# Estimates from a network trained on simulations for materials that may not exist (not simulated directly)

Calculations on an Al_Mg center in Sr2MgAs2 in Cmc21 with ML-r2SCAN+rVV10 with HSE06 band edges (remark: further charges may be stable) yield a transition level ε(0/+1) measured from the VBM of 1.80 eV.

With ML-DFT-HSE06, we obtain for a Se_W center in Be6Zn3Te12W2Se in P21 (remark: further charges may be stable) a transition level ε(0/+1) measured from the VBM of 0.18 eV.

With ML-DFT-HSE06, we obtain for a V_Si center in Li2MgSi in P-43m (remark: further charges may be stable) a transition level ε(0/+1) measured from the VBM of 0.41 eV.

Calculations on a C_O center in silica in I-42d with ML-r2SCAN with HSE06 band edges (remark: further charges may be stable) yield a transition level ε(0/+1) measured from the VBM of 1.79 eV.

Calculations on P on Ca's site in Ca3Si3B2P8 in C2 with ML-r2SCAN with HSE06 band edges (remark: further charges may be stable) yield a transition level ε(0/+1) measured from the VBM of 0.87 eV.

Calculations on a Sb_Sn center in Al4SnO7 in Pmn21 with ML-DFT-HSE06 (remark: further charges may be stable) yield a transition level ε(0/+1) measured from the VBM of 3.11 eV.

With ML-DFT-HSE06, we obtain for a F_O center in Sn3GeO8 in Immm (remark: further charges may be stable) a transition level ε(0/+1) measured from the VBM of 2.88 eV.

Calculations on F on Se's site in Cd2TeSe in I-42d with ML-DFT-HSE06 (remark: further charges may be stable) yield a transition level ε(0/+1) measured from the VBM of 1.46 eV.

Calculations on a H_i center in RhSnS in P21/c with ML-r2SCAN with HSE06 band edges (remark: further charges may be stable) yield a transition level ε(0/+1) measured from the VBM of 0.46 eV.

Calculations on Dy on Hg's site in MgHg2Se3 in Imm2 with ML-r2SCAN+rVV10 with HSE06 band edges (remark: further charges may be stable; 4f levels left out) yield a transition level ε(0/+1) measured from the VBM of 0.95 eV.

Calculations on a Mn substitutional on Y in Y₂BaSi₂O₇F₂ in P1̄ with ML-r2SCAN with HSE06 band edges (remark: further charges may be stable) yield a transition level ε(0/+1) measured from the VBM of 1.50 eV.

With ML-r2SCAN with HSE06 band edges, we obtain for an I_O center in Ba4PtTi2O10 in Cmce (remark: further charges may be stable) a transition level ε(0/+1) measured from the VBM of 2.47 eV.

With ML-DD-RSH-CAM, we obtain for a F_O center in vanadium pentoxide in P21/m (remark: further charges may be stable) a transition level ε(0/+1) measured from the VBM of 2.07 eV.

Calculations on C on N's site in Na3N in Fm-3m with ML-r2SCAN+rVV10 with HSE06 band edges (remark: further charges may be stable) yield a transition level ε(0/+1) measured from the VBM of 0.84 eV.

With ML-DFT-HSE06, we obtain for an As_i center in GeSiAs2 in P2/m (remark: further charges may be stable) a transition level ε(0/+1) measured from the VBM of 0.54 eV.

With ML-r2SCAN with HSE06 band edges, we obtain for a C_N center in BaZr2Si8N14 in P3m1 (remark: further charges may be stable) a transition level ε(0/+1) measured from the VBM of 0.53 eV.